A fitted model's guesses:

formula	symmetry	case	method	remark	result
triclinic BPOsSeS	P-1, #2	-	ML-r2SCAN+rVV10	-	average lattice thermal conductivity κ_L at 300 K without isotope scattering (Boltzmann transport equation, r2SCAN) 41 W/mK
amorphous As38Si25Se37	-	-	ML-r2SCAN+D3	a learned potential made the glass	ΔE_form -0.14 eV atom⁻¹
interface of GaSb0.5As0.5 with AlSb0.375As0.625 (substrate: InAs(001))	-	-	ML-HSE06+SOC	this method failed a lab check	ΔE_c (AlAs0.625Sb0.375 relative to GaAs0.5Sb0.5) 0.47 eV
Re3La/a-HfO2 stack	-	-	ML-r²SCAN	a learned potential made the glass	unrelaxed W_sep 2.76 J/m2
monolayer SnS2 on TaSe2	-	-	ML-r2SCAN+rVV10 with HSE06 band edges	this method failed a lab check	n-type SBH 0.65 eV
monoclinic BaZnIn4Si2N8	Pc, #7	-	ML-r2SCANh	-	ε(0) 14.0
rhombohedral Ca2MoH6	R-3m, #166	-	ML-r²SCAN	-	formation energy per atom -0.44 eV atom⁻¹
crystalline WAlN2/a-HfO2 stack	-	-	ML-r²SCAN	a learned potential made the glass	unrelaxed W_sep 2.88 J/m2
monoclinic MnTa(PO4)2	C2, #5	-	ML-r²SCAN	without LO-TO splitting	highest phonon wavenumber at q = 0 (without LO–TO splitting) 1207 cm-1
Na2YSn	F-43m	-	ML-r²SCAN	-	estimated energy band gap 0.00 eV
VFeCoRu	Pmmm	-	ML-r²SCAN	-	plasma energy ħω_p 4.71 eV
ScS(100) [Fm-3m]/Cu(111) [Fm-3m]	-	-	ML-r2SCAN+rVV10	this method failed a lab check	ideal work of separation 1.63 J/m2
orthorhombic ZnSiAsP	I212121, #24	at T = 300 K	ML-r²SCAN	-	κ_L (isotopically pure) 20.9 W/mK
Bi4Te3(10-14) [R-3m]/Hf3Ge2(110) [P4/mbm]	-	-	ML-r2SCAN+rVV10	this method failed a lab check	ideal work of separation 2.56 J/m2
cubic ScBa3	Fm-3m, #225	-	ML-r²SCAN	-	plasma energy ħω_p 1.93 eV
MgInAlSe4	I-4	at 300 K	ML-r2SCAN+rVV10	-	κ_L (isotopically pure) 5.7 W/mK
cubic YCo3C	Pm-3m, #221	-	ML-r²SCAN	-	plasma energy ħω_p 2.21 eV
V(110)/SnO2(110) interface	-	-	ML-r2SCAN+rVV10 with HSE06 band edges	-	n-type SBH -0.49 eV
HfNiAs2	P-3m1	-	ML-r²SCAN	-	shear modulus of elasticity 63 GPa
ZnRuO4	I-4	interstitial Zn	ML-HSE06	further charges may be stable	E(+/0) - E_VBM 1.83 eV
orthorhombic Li6Sc3TaF20	Cmm2, #35	-	ML-GW (G0W0@r2SCAN)	-	estimated energy band gap 10.37 eV
cubic HfMn3	Pm-3m, #221	-	ML-r²SCAN	-	room-temperature resistivity 41.5 μΩ cm
monoclinic NbSbO5	Cc, #9	(010) surface plane	ML-r²SCAN	-	surface formation energy 1.18 J/m2
GaSiO3	I-42m	at 300 K	ML-r²SCAN	-	κ_L (isotopically pure) 5.7 W/mK